Estimates for ideal, clean interfaces

Formula & Method & Work of separation [J/m²] \\
\hline
trigonal Sb$_2$Te(0001) with a cubic TiRe(100) overlayer & ML-predicted r2SCAN+rVV10 & 2.83 \\
R-3 La4Ti3O12(10-14) on P4/nmm SnO(001) & ML-predicted r2SCAN+rVV10 & 0.38 \\